Estimates only: a machine-learned model predicted what each named method would give, and no value below is a calculation or measurement. Some random noise has been added.

For the relaxed interfacial work of separation for zinc(0001) on niobium monoboride (111) with 6.1 atoms/nm² of B between them (remark: this method has passed no lab check, and failed one on pairs that react), the ML-r2SCAN+rVV10 value is 2.1 J/m².
In the case of the cerium(111)/PtCoO2(11-20) interface after the addition of B at 1.00 monolayer coverage (remark: not checked against measurements), the relaxed film-substrate work of separation from ML-r²SCAN is 3.90 J/m².
Checked the ML-r2SCAN+rVV10 relaxed work of separation (cost per unit area of detaching the film, with the impurity on the more favourable face) for bismuth(0001)/vanadium carbide (001) with Zr at a dose of 1.9e14 cm^-2 between film and substrate (remark: this method has passed no lab check, and failed one on pairs that react) and got 1.0 J/m².
The entry for tantalum(110) bonded to aluminum fluoride (10-10) with a sheet density of 5.8e14 F atoms per cm² in between (remark: this method failed a lab check: a work of adhesion's change between two substrates) records the ML-r2SCAN+rVV10 relaxed film-substrate work of separation as about 0.6 J/m².
In the ML-r²SCAN description of indium(101) on ruthenium diboride (210) with S at 6.8 atoms per nm² between them (remark: not checked against measurements), the work of separation after relaxation is 0.4 J/m².
When molybdenum(110) deposited over 12.5 H atoms per square nanometre on titanium nitride (110) (remark: not checked against measurements) is treated with ML-r²SCAN, the work of separation is about 1.8 J/m².
Going by ML-r2SCAN+rVV10, the work of separation (relaxed separated slabs minus the joined interface, per unit area, with the impurity on its preferred side) for platinum(001)/α-cristobalite-type silica(101) with 4.1e14 atoms/cm² of H between film and substrate (remark: this method failed a lab check: a work of adhesion's change between two substrates) should be 0.5 J/m².
Our ML-r2SCAN+rVV10 estimate of the relaxed separation energy per unit area for the rhodium(111)/α-silicon nitride-type silicon nitride (0001) boundary decorated with 1.9 atoms/nm² of B (remark: this method failed its lab check) is 2.8 J/m².
For a layer of iridium(001) on a substrate of β-gallia-type alumina(100) with 6.1e14 N atoms per square centimetre sandwiched between them (remark: this method failed a lab check: a work of adhesion's change between two substrates), ML-r2SCAN+rVV10 gives the relaxed adhesion energy (work per area to split the interface, minimized over which surface keeps the impurity) as 0.8 J/m².
Turning to zirconium nitride (110) coated with molybdenum(110), with O at a dose of 6.8e14 cm^-2 at the boundary (remark: not checked against measurements), the ML-r²SCAN work of separation (relaxed separated slabs minus the joined interface, per unit area, with the impurity on its preferred side) amounts to 1.01 J/m².
In ML-r2SCAN+rVV10, the work of separation (relaxed separated slabs minus the joined interface, per unit area, with the impurity on its preferred side) associated with silver(111) in contact with tin dioxide (100) across an interface containing Cl at a dose of 6.6e14 cm^-2 (remark: this method failed a lab check: a work of adhesion's change between two substrates) is 0.25 J/m².
ML-r2SCAN+rVV10 interfacial work of separation (both surfaces relaxed, impurity retained by the one that binds it more strongly) for the interface between titanium nitride (001) and yttrium tantalate (010) containing 2.5 atoms/nm² of N (remark: this method failed a lab check: a work of adhesion's change between two substrates): 1.0 J/m².
Modelling nickel monoaluminide (110) on Ta-terminated ditantalum boride (001) with 3.7 atoms/nm² of O between them (remark: not checked against measurements) with ML-r²SCAN, one finds that the interfacial work of separation is 2.0 J/m².
Going by ML-r²SCAN, the relaxed work of separation for iridium(111) deposited over Ti at an areal density of 4.0 nm^-2 on Sr-terminated strontium hafnate (010) (remark: not checked against measurements) should be 1.9 J/m².
When the molybdenum(110)-on-Sr-terminated strontium zirconate (101) interface carrying Si at 0.89 monolayer coverage (remark: not checked against measurements) is treated with ML-r²SCAN, the relaxed separation energy per unit area is 0.80 J/m².
